Approximate values: calculated results with some random noise added.

The approximate HSE06 with spin–orbit coupling data give the ΔSBH for electrons for sample 3 of the junction between amorphous Ti₀.₆₂(Si,Ge)0.38 and the underlying Si₀.₅Ge₀.₅ with one S atom in an interstice of the film (site 3, coordination shell of 4 Ti, 2 Ge and 1 Si) as -0.03 eV.
What does approximate r²SCAN (VASP, relaxed) give for the ΔSBH for electrons of P_Si on the film side of the a-Ni₀.₅₀Si₀.₅₀/Si contact (sample 2, site 4, coordinated by 6 Ni)? 0.02 eV.
Evaluating the ΔSBH for electrons for C for Si in plane 1 (site 3, with 1 Ti and 4 Si as neighbours) at a contact of amorphous Ti0.33Si0.67 on Si, sample 3 with approximate r²SCAN (VASP, relaxed) gives about 0.09 eV.
The short answer is that the approximate r²SCAN (Ansatz, on VASP's structure) ΔSBH for electrons for As substituting for Si in plane 5 (site 4, 4 Si neighbors) at the a-Ti₀.₅₀Si₀.₅₀/Si interface, sample 14 is -0.60 eV.
The approximate HSE06 with spin–orbit coupling ΔSBH for electrons for the Ga dopant occupying Si site 1 in plane 1 of an amorphous Ti₀.₅₀Si₀.₅₀ contact to Si (2 Ti and 4 Si nearest neighbors, sample 6) is 0.07 eV.
Approximate r²SCAN (VASP, relaxed) ΔSBH for electrons for Se substituting for Si in plane 3 (site 4, 4 Si neighbors) at the a-Ti₀.₅₀Si₀.₅₀/Si interface, sample 14: -0.35 eV.
